# Learned estimates of DFT results for known or invented materials

ML-r²SCAN with HSE06 band edges predicts that a N vacancy defect ($\mathrm{Vac_{N}}$) in triclinic Zn$_{2}$SnSiN$_{4}$ (P-1) (remark: further charges may be stable) has an ε(+/0) − E$_{v}$ of 2.5 eV.
ML-HSE06 predicts that a substitutional N impurity at the Ge site ($\mathrm{N_{Ge}}$) in trigonal GeO$_{2}$ (P3$_{1}$21) (remark: further charges may be stable) has an ε(+/0) − E$_{v}$ of 2.7 eV.
ML-r²SCAN+rVV10 with HSE06 band edges predicts that a Se self-interstitial ($\mathrm{Se_{i}}$) in monoclinic GeSeTe (P2$_{1}$/c) (remark: further charges may be stable) has an ε(+/0) − E$_{v}$ of 0.2 eV.
ML-HSE06 gives a substitutional F impurity at the O site ($\mathrm{F_{O}}$) in orthorhombic ZnSeO$_{4}$ (Cmcm) (remark: further charges may be stable) an ε(+/0) − E$_{v}$ of 2.3 eV.
ML-r²SCAN with HSE06 band edges gives a substitutional Eu impurity at the In site ($\mathrm{Eu_{In}}$) in rhombohedral In$_{6}$WO$_{12}$ (R-3) (remark: further charges may be stable) an ε(+/0) − E$_{v}$ of 1.2 eV.
ML-HSE06 predicts that H in an interstitial position ($\mathrm{H_{i}}$) in monoclinic AlVO$_{4}$ (P2$_{1}$/c) (remark: further charges may be stable) has an ε(+/0) − E$_{v}$ of 2.7 eV.
ML-DD-RSH-CAM predicts that a substitutional Ni impurity at the Cu site ($\mathrm{Ni_{Cu}}$) in monoclinic Cu$_{2}$Al$_{2}$SeS$_{3}$ (C2) (remark: further charges may be stable) has an ε(+/0) − E$_{v}$ of 1.8 eV.
ML-HSE06 gives a N vacancy defect ($\mathrm{Vac_{N}}$) in monoclinic La$_{2}$Ce$_{3}$N$_{6}$ (C2/m) (remark: further charges may be stable) an ε(+/0) − E$_{v}$ of 1.9 eV.
ML-r²SCAN with HSE06 band edges predicts that a Zr self-interstitial ($\mathrm{Zr_{i}}$) in monoclinic Zr$_{3}$O$_{7}$ (C2/m) (remark: further charges may be stable) has an ε(+/0) − E$_{v}$ of 3.8 eV.
ML-r²SCAN+rVV10 with HSE06 band edges predicts that a substitutional Mg impurity at the Hf site ($\mathrm{Mg_{Hf}}$) in monoclinic Hf$_{2}$TiS$_{6}$ (C2/m) (remark: further charges may be stable) has an ε(+/0) − E$_{v}$ of 0.2 eV.
ML-HSE06 predicts that Te on N's site in ZrNBr (R-3m) (remark: further charges may be stable) has an ε(+/0) − E$_{v}$ of 2.2 eV.
ML-HSE06 gives an As antisite on the Si site ($\mathrm{As_{Si}}$) in orthorhombic ZnSiAs$_{2}$ (C222) (remark: further charges may be stable) an ε(+/0) − E$_{v}$ of 1.1 eV.
ML-r²SCAN+rVV10 with HSE06 band edges gives a Te vacancy defect ($\mathrm{Vac_{Te}}$) in monoclinic SrCa$_{5}$Te$_{6}$ (C2/m) (remark: further charges may be stable) an ε(+/0) − E$_{v}$ of 2.0 eV.
ML-HSE06 gives a substitutional Si impurity at the Ra site ($\mathrm{Si_{Ra}}$) in tetragonal Al$_{2}$Sn(RaO$_{3}$)$_{2}$F$_{2}$ (I4$_{1}$/amd) (remark: further charges may be stable) an ε(+/0) − E$_{v}$ of 2.9 eV.
ML-DD-RSH-CAM predicts that a substitutional F impurity at the Te site ($\mathrm{F_{Te}}$) in orthorhombic YAuTe$_{2}$ (P2$_{1}$2$_{1}$2$_{1}$) (remark: further charges may be stable) has an ε(+/0) − E$_{v}$ of 0.8 eV.
ML-DD-RSH-CAM gives H in an interstitial position ($\mathrm{H_{i}}$) in cubic IrSbTe (P2$_{1}$3) (remark: further charges may be stable) an ε(+/0) − E$_{v}$ of 1.1 eV.